Output of a DFT surrogate (not simulated directly)

Fm-3m PbF2(111) on Pbca HfO2(001)
functional: ML-r²SCAN+rVV10 with HSE06 band edges
valence band discontinuity ΔE_v (positive if higher in the film): 0.10 eV

P42/mnm CoF2 (100) on an I-42m Cu2HgGeS4 (001) substrate
functional: ML-r²SCAN+rVV10 with HSE06 band edges
valence band discontinuity ΔE_v (positive if higher in the film): -2.63 eV

P63/mmc LiO (0001) on a P-3m1 PtS2 (0001) substrate
functional: ML-r²SCAN+rVV10 with HSE06 band edges
valence band discontinuity ΔE_v (positive if higher in the film): -0.01 eV

P-3m1 BaMg2As2(0001) on R-3c LaAlO3(01-12), fit 3
functional: ML-r²SCAN+rVV10 with HSE06 band edges
valence band discontinuity ΔE_v (positive if higher in the film): 2.45 eV